Estimates from a network trained on simulations for possibly hypothetical materials (not calculations).

MgLa/BAs(001) metal-semiconductor junction by ML-r²SCAN with HSE06 band edges (remark: this method failed a lab check) → ΦBn 1.15 eV
InCdUCl6 in P-31c by ML-r²SCAN+U → me* 4.1 m_e
a-Ga23.9Al12.3Ta3.6O54.2N6 by an ML model of a learned potential → ρ_mass 4.42 g/cm³
LiSbSeS in Cc by ML-r²SCAN+rVV10 → predicted energy gap 1.10 eV
Ag(001) coating on Sn-terminated CaSnO3(010) by ML-r²SCAN+rVV10 with HSE06 band edges → ΦBn 1.39 eV
Sr6Pa3Co3Sn2O22 in Pc, substitutional Yb impurity at the Pa site (Yb_Pa), growth conditions most conducive to defect formation by ML-r²SCAN with HSE06 band edges (remark: further charges may be stable) → formation energy ΔEf with the Fermi level at the center of the bandgap 0.70 eV
HoH in Cmcm, (001) surface by ML-r²SCAN+rVV10 → vacuum work function 3.08 eV
Rh3Y7 in Im-3m, (110) surface by ML-DFT (r2SCAN) → vacuum work function 3.14 eV
Ca2PtS4 in Pbam by ML-DFT (r2SCAN) → ε(0) 14.1
Ti5NiZn4 in P4/mmm by ML-DFT (r2SCAN) → Drude plasma energy ħΩ_p 2.77 eV
HfMg gate on a-ZrO2, with 7 interfacial O atoms per nm² by ML-DFT (r2SCAN) (remark: a learned potential made the glass) → unrelaxed work of separation 3.50 J m⁻²
KPbCeBr6 in P-31c by ML-r²SCAN+U → formation enthalpy -1.78 eV atom⁻¹
Ru2ZrO in Cc by ML-DFT (r2SCAN) → K0 229 GPa
cubic BN(100) covered by orthorhombic SrCaSi(001), lattice match 2 by ML-r²SCAN+rVV10 with HSE06 band edges → valence band discontinuity ΔEv (positive if higher in SrCaSi) 2.24 eV
Zn2AlO2N in Cmc21, Cl on O's site by ML-hybrid DFT (HSE06) (remark: further charges may be stable) → (+1/0) charge transition level above the VBM 3.31 eV
(212)-oriented Nb3NiSi2 surface in P4_2/mmc by ML-DFT (r2SCAN) → vacuum work function 4.22 eV
K7NbO6 in R3 by ML-DFT (r2SCAN) → direction-averaged phonon thermal conductivity of the isotopically pure crystal at room temperature from the Boltzmann transport equation with r2SCAN 1.16 W/m·K
BaBi4Ti4O15 in P1, calculated at 300 K by ML-DFT (r2SCAN) → lattice contribution to thermal conductivity in the isotopically pure limit 1.41 W/m·K
SrMnO3 in R3m, O vacancy hopping, ion charge: -2, path: the easiest by ML-r²SCAN on a learned potential's paths → migration energy 0.71 eV
a-Pb39.5Si3.2P3.2O54 by ML-DFT (r2SCAN) (remark: a learned potential made the glass) → static relative permittivity εr 18.5
BaNi4O8 in R-3m by ML-r²SCAN+U → me* 2.62 m_e
a-In31.1Ga5.3Zn4.5O59.1 by ML-DFT (r2SCAN) (remark: a learned potential made the glass) → static relative permittivity εr 15.4
cobalt-germanium metallic glass (84 at.% Co and 16 at.% Ge) by ML-DFT (r2SCAN) (remark: a learned potential made the glass; the modulus is about 15% above a fully relaxed glass's) → Young's modulus E 143 GPa
RuCuZnSiTe4 in I-4 by ML-r²SCAN+rVV10 → me* 0.99 m_e
amorphous La45Zr23Hf19Mg13 oxide by ML-r²SCAN+rVV10 (remark: a learned potential made the glass) → mass density ρm 6.42 g/cm³
Li5NbZn3SO10 in Cm by ML-DFT (r2SCAN) → hole effective mass 2.94 m_e
Ca3SO6 in P2_1/c, calculated at 300 K by ML-DFT (r2SCAN) → lattice contribution to thermal conductivity in the isotopically pure limit 3.02 W/m·K
Li3Th3Tl3CuPtS11 in P2_1/c by ML-DFT (r2SCAN) → modulus of elasticity in shear 19.4 GPa
PbWO4 in P21/c by ML-r²SCAN+U (remark: without LO-TO splitting) → ω_max(Γ) 911 cm-1
K(110) coating on ZrO2-terminated BaZrO3(001) by ML-r²SCAN+rVV10 with HSE06 band edges → ΦBn 0.03 eV
KPtSn in Pnma by ML-DFT (r2SCAN) → modulus of elasticity in shear 18.8 GPa
(110)-oriented TiReO4 surface in P2/c by ML-r²SCAN+rVV10 → surface energy per unit area 1.57 J m⁻²